Predictions of a model fitted to DFT for real and hypothetical materials (not simulated directly).

CuSbS2(001)/GeAsSe(001) heterojunction
functional: ML-r²SCAN+rVV10 with HSE06 band edges
valence offset (film less substrate): 0.63 eV

Al0.625In0.375Sb/Ga0.125In0.875Sb interface, coherently strained to (001)-oriented In0.25Al0.75Sb
functional: ML-HSE06 + spin-orbit coupling
remark: this method failed a lab check
hole barrier from the first layer into the second: -0.41 eV